About these data: all values are estimated by a machine-learned model of the named method and are neither calculated nor measured. Some random noise has been added.

The ML-r2SCAN meta-GGA result for the relaxed work of separation (cost per unit area of detaching the film, with the impurity on the more favourable face) of a layer of TiAl(101) on a substrate of CaZrO3(001) with Ti impurities at 7.6e14 cm⁻² sandwiched between them (remark: not checked against measurements) is about 1.8 J m-2.
Checked the ML-HSE06 hybrid DFT Eb for neutral defects (energy cost of separating the pair) for an interstitial F atom complexed with an interstitial Ni atom in 4H-SiC and got 2.5 eV.
When the Mo-Nb pair (Mo$_{\mathrm{i}}$–Nb$_{\mathrm{i}}$) in ceria (CeO$_{2}$) (Fm$\bar{3}$m) is treated with ML-HSE06 hybrid DFT, the binding energy (positive if they attract) (between neutral defects) is 0.4 eV.
For the Se_Si substitutional defect where ZrIr3 meets Si(111) (remark: an idealized interface), the ML-r2SCAN meta-GGA segregation energy (negative when the best interface site is more stable than a site inside the semiconductor) is -1.7 eV.
According to ML-r2SCAN meta-GGA, the segregation energy (energy change on moving the dopant from inside the semiconductor to its most stable interface site) for an extra W atom between lattice sites at the boundary between Si(100) and a film of a-Al2Ti2O7 (remark: an idealized interface; a learned potential made the glass) equals about -0.1 eV.
